Task: estimate the ML-r2SCAN with HSE06's shift result for amorphous W70Ti24P6 oxide (remark: a learned potential made the glass; this method failed a lab check).
Answer: estimated Tauc gap 4.02 eV

Q: What does ML-r2SCAN+rVV10 give for 1L WSi2N4 supported on IrTe2?
A: The rigid work of separation is 0.29 J m-2.

Q: What does ML-r2SCAN+rVV10 give for GaZn2Te4 (space group #121)?
A: The formation energy per atom is -0.35 eV/atom.

Q: What does ML-r2SCAN+rVV10 give for glassy Al23.2B16.8O60 (remark: a learned potential made the glass)?
A: The elastic modulus is 104 GPa.

Task: estimate the ML-r2SCAN with HSE06 band edges result for the ZnO(10-10)/TiIr interface (remark: this method failed a lab check).
Answer: n-type SBH -0.18 eV

Task: estimate the ML-r2SCAN with HSE06's shift result for glassy Ti22.2Ta9.5O68.3 (remark: a learned potential made the glass; this method failed a lab check).
Answer: estimated Tauc gap 4.13 eV

Q: What does ML-r2SCAN+rVV10 with HSE06 band edges give for rhombohedral GeSb2Te4(0001) with an orthorhombic LaAsTe(100) overlayer?
A: The valence band offset of LaAsTe with respect to GeSb2Te4 is 0.34 eV.

Task: estimate the ML-DFT-r2SCAN result for Gd4Sr3O9 (space group #146).
Answer: formation energy per atom -3.38 eV/atom

Task: estimate the ML-r2SCAN+rVV10 with HSE06 band edges result for trigonal ZrS2(0001) with a B1 LiF(100) overlayer.
Answer: valence band offset of LiF with respect to ZrS2 -2.53 eV

Task: estimate the ML-DFT-r2SCAN result for CoNi5Cr2 (space group #71).
Answer: plasma frequency ωp 3.68 eV

Q: What does ML-r2SCAN+rVV10 with HSE06 band edges give for a film of α-V3S(100) on cubic antiperovskite Sr3BiN(100) (remark: this method failed a lab check)?
A: The n-type SBH is 0.27 eV.

Task: estimate the ML-DFT-r2SCAN result for Na3ZnCO7P (space group #11).
Answer: high-frequency relative permittivity 2.43